# A fitted model's guesses for materials that may not exist (not first-principles results)

We ran ML-r²SCAN+rVV10 on the tetragonal Y8Ag3Bi4S6 (100) surface (P4_2/mmc, #131) and found that its surface energy is 0.9 J/m2.
We ran ML-r²SCAN+rVV10 on the (001) surface of MgTcCl6 (C2/m) and found that its surface energy is 0.1 J/m2.
When the tetragonal Zr2Pd9Bi (001) surface (P4/mmm, #123) is calculated with ML-DFT-r2SCAN, the surface energy is 1.1 J/m2.
We ran ML-DFT-r2SCAN on the orthorhombic Sn3Mo3B4 (131) surface (Amm2, #38) and found that its surface energy is 1.1 J/m2.
We ran ML-DFT-r2SCAN on the monoclinic W3SiN5 (001) surface (C2/m, #12) and found that its surface energy is 1.3 J/m2.
We ran ML-DFT-r2SCAN on the tetragonal Ti5MnCo4 (100) surface (P4/mmm, #123) and found that its surface energy is 2.6 J/m2.
We ran ML-DFT-r2SCAN on the orthorhombic CoCuSn2 (110) surface (Amm2, #38) and found that its surface energy is 0.9 J/m2.
We ran ML-DFT-r2SCAN on the monoclinic La8FeAg2 (001) surface (C2/m, #12) and found that its surface energy is 0.7 J/m2.
We ran ML-DFT-r2SCAN on the rhombohedral La4P15 (0001) surface (R-3m, #166) and found that its surface energy is 0.5 J/m2.
When the cubic Ti2NbSn (210) surface (Fm-3m, #225) is calculated with ML-DFT-r2SCAN, the surface energy is 2.0 J/m2.
When the orthorhombic LaRh5Sb2 (112) surface (Immm, #71) is calculated with ML-DFT-r2SCAN, the surface energy is 1.3 J/m2.
When a (001) slab of monoclinic potassium strontium sulfate (K2Sr(SO4)2) (C2/c, #15) is calculated with ML-r²SCAN+U, the surface energy is 0.4 J/m2.
When the hexagonal Zr6Ta6AlInMo (0001) surface (P-6m2, #187) is calculated with ML-DFT-r2SCAN, the surface energy is 2.0 J/m2.
When the orthorhombic PbGeS3 (101) surface (Pnma, #62) is calculated with ML-DFT-r2SCAN, the surface energy is 0.2 J/m2.
When the tetragonal Ni5Ga2Sn (001) surface (I4/mmm, #139) is calculated with ML-DFT-r2SCAN, the surface energy is 1.6 J/m2.
We ran ML-DFT-r2SCAN on the (001) surface of Cs5TeBiAs2 (P1) and found that its surface energy is 0.2 J/m2.
When the monoclinic MoMnO (011) surface (P2_1/c, #14) is calculated with ML-DFT-PBEsol, the surface energy is 2.1 J/m2.
When the rhombohedral Zr5CN4 (01-15) surface (R-3m, #166) is calculated with ML-DFT-r2SCAN, the surface energy is 2.0 J/m2.
We ran ML-r²SCAN+rVV10 on the (100) surface of CaVO3 (P21/c) and found that its surface energy is 1.3 J/m2.
When the (0001) surface of Fe2Ru3Zn (P-3m1) is calculated with ML-RPBE, the surface energy is 2.0 J/m2.
We ran ML-r²SCAN+D4 on the tetragonal Au3TeSe4 (101) surface (I-42m, #121) and found that its surface energy is 0.2 J/m2.
When the (103) surface of PbCuAsO4 (P-1) is calculated with ML-r²SCAN+U, the surface energy is 0.4 J/m2.
When the orthorhombic Hf4InGaC2 (102) surface (Pmma, #51) is calculated with ML-DFT-r2SCAN, the surface energy is 2.0 J/m2.
When the (20-1) surface of CaNb4O8 (Cm) is calculated with ML-DFT-r2SCAN, the surface energy is 1.0 J/m2.
We ran ML-DFT-r2SCAN on the (001) surface of Zr4SiC2 (Cmcm) and found that its surface energy is 2.0 J/m2.
When the rhombohedral InCa2Sb (11-26) surface (R3m, #160) is calculated with ML-r²SCAN+rVV10, the surface energy is 0.7 J/m2.
We ran ML-DFT-r2SCAN on the cubic Mn2VGe (211) surface (Fm-3m, #225) and found that its surface energy is 1.7 J/m2.
When the monoclinic Zr4O (201) surface (P2/m, #10) is calculated with ML-r²SCAN+rVV10, the surface energy is 2.0 J/m2.
When the orthorhombic ReZn2 (011) surface (Immm, #71) is calculated with ML-DFT-r2SCAN, the surface energy is 1.7 J/m2.
When the monoclinic Pd5Si (110) surface (C2/m, #12) is calculated with ML-DFT-r2SCAN, the surface energy is 1.6 J/m2.
When the monoclinic Rb3CeSb2Te6 (110) surface (C2/m, #12) is calculated with ML-DFT-r2SCAN, the surface energy is 0.2 J/m2.
We ran ML-DFT-r2SCAN on the trigonal PNiTe3 (0001) surface (P-31m, #162) and found that its surface energy is 0.1 J/m2.